{"formula": "amorphous Sr52Al24B15Ti9 oxide", "xc": "ML-r²SCAN+rVV10", "remark": "a learned potential made the glass", "density (d) [g/cm^3]": 3.8}
{"formula": "Si19Te8", "sg": "R3c", "case": "Ga dopant on a Te site (GaTe)", "xc": "an ML model of the study of a defect (r²SCAN, against HSE06's band edges)", "remark": "further charges may be stable", "energy of formation of the defect with the Fermi energy at the gap centre, in the growth limit that favours it [eV]": 1.5}
{"formula": "AlSiAsO6", "sg": "P-42_1m", "xc": "ML-HSE06", "ΔHf [eV atom⁻¹]": -2.2}
{"formula": "CaAu2Si", "sg": "R-3c", "xc": "ML-r2SCAN", "ΔHf [eV atom⁻¹]": -0.6}